These calculated values have been blurred a little, so none is exact

formula	symmetry	case	theory	remark	result
zincblende gallium monoarsenide	F-43m	V_As-V_Ga pair	approximate DFT-HSE06	v_As can rearrange into a lower defect; v_Ga can rearrange into a lower defect	pairing energy ((V_As–V_Ga)⁻² formed from V_As⁺¹ + V_Ga⁻³, isolated defects minus complex) 2.26 eV
wurtzite gallium mononitride	-	Cd_Ga-Sn_Ga pair	approximate DFT-HSE06	-	pairing energy (neutral defects, isolated defects minus complex) 3.14 eV
θ-Al2O3	C2/m	Hf on Al's site next to Hf on Al's site	approximate DFT-HSE06	the host may rearrange around Hf_Al–Hf_Al(-2)	pairing energy ((Hf_Al–Hf_Al)⁻² formed from Hf_Al⁻¹ + Hf_Al⁻¹, isolated defects minus complex) 1.02 eV
baddeleyite (zirconium(IV) oxide)	-	Sr_Zr-Sr_Zr pair	approximate DFT-HSE06	-	pairing energy (E_F at midgap, isolated defects minus complex) -0.35 eV
α-quartz silicon(IV) oxide	-	C_O-Li_i pair	approximate DFT-HSE06	-	pairing energy (E_F at midgap, isolated defects minus complex) 0.17 eV
4H-carborundum	-	C_Si-F_i pair	approximate DFT-HSE06	the host may rearrange around C_Si–F_i(+1); C_Si–F_i can rearrange into a lower defect	pairing energy (E_F at the VBM, isolated defects minus complex) 1.44 eV
2H-moly disulfide	-	Se_S-Ti_Mo pair	approximate DFT-HSE06	-	pairing energy (E_F at midgap, isolated defects minus complex) -0.07 eV
wurtzite aluminium nitride	-	Ga_Al-V_N pair	approximate DFT-HSE06	-	pairing energy ((Ga_Al–V_N)⁺³ formed from Ga_Al⁰ + V_N⁺³, isolated defects minus complex) 0.84 eV
c-elemental silicon	-	Sb_Si-Si_i pair	approximate DFT-HSE06	-	pairing energy (neutral defects, isolated defects minus complex) 0.76 eV
m-hafnium(IV) oxide	-	Ca_Hf-La_Hf pair	approximate DFT-HSE06	the host may rearrange around Ca_Hf–La_Hf(-1); the host may rearrange around Ca_Hf(0)	pairing energy ((Ca_Hf–La_Hf)⁻¹ formed from Ca_Hf⁰ + La_Hf⁻¹, isolated defects minus complex) 0.74 eV
β-gallium sesquioxide	C2/m	F_O-Mg_Ga pair	approximate DFT-HSE06	-	pairing energy ((F_O–Mg_Ga)⁰ formed from F_O⁺¹ + Mg_Ga⁻¹, isolated defects minus complex) 0.7 eV
bixbyite diindium trioxide	-	Mg_In-V_In pair	approximate DFT-HSE06	Mg_In–v_In(-4) may not be converged	pairing energy ((Mg_In–V_In)⁻⁴ formed from Mg_In⁻¹ + V_In⁻³, isolated defects minus complex) -0.9 eV
ordered Hf0.5Zr0.5O2	Pc	Mg_Hf-Sc_Hf pair, ordered mixed crystal	approximate DFT-HSE06	-	pairing energy (E_F at midgap, isolated defects minus complex) -0.05 eV
carbon	Fd-3m	B_C-O_C pair	approximate DFT-HSE06	-	pairing energy ((B_C–O_C)⁻² formed from B_C⁻¹ + O_C⁻¹, isolated defects minus complex) 1.13 eV
α-germanium	-	As_Ge-As_Ge pair	approximate DFT-HSE06	-	pairing energy (neutral defects, isolated defects minus complex) 0.38 eV